Surrogate-model predictions for materials that may not exist

ML-r2SCAN meta-GGA run on P4Pt4RhAu3 (space group F-43m) finished: energy of formation = -0.3 eV per atom
ML-HSE06 hybrid DFT run on AlMoO4 (space group C2/m) finished: energy of formation = -2.4 eV per atom
ML-r2SCAN meta-GGA run on hexagonal BaCaDy3AgMo6 (space group P6_3/mmc) finished: energy of formation = 0.1 eV per atom
ML-HSE06 hybrid DFT run on triclinic Ca9Pm2Hf6Sn3O30 (space group P-1) finished: energy of formation = -3.1 eV per atom